Estimates, from a fitted model

# ML-estimated compression modulus [GPa]
Ni2SiS4, 90
Lu0.7762Y0.0078Sc0.196Bi0.02VO4, 150
Mn-Fe compound Mn0.8Fe0.2, 120
K0.79Rb0.21VO3 (potassium rubidium vanadium oxide), 29
NaPS3, 17
SrICl (P4/nmm, no. 129), 31
ordered Ba0.5Sr0.5O, 80
Zr3CrO (zirconium chromium oxide), 150
Fe3C2 (iron carbide) (Pnma, no. 62), 210
Mg5Sn3, 40
Cd2Ge (cadmium germanide), 59
Pd(CrF4)F, 42
Si2Rh3Br3O7, 46
Sr10(PO4)6(OH)2, 80
NiB4 (nickel boride), 230
Dy3GaSe6, 64